Surrogate-model predictions for materials that may not exist.

Formula; Space group; System; Theory; Surface energy per unit area [J/m²]
LaSi3NiAgPt8; Amm2; (010) surface plane; ML-r2SCAN meta-GGA; 1.55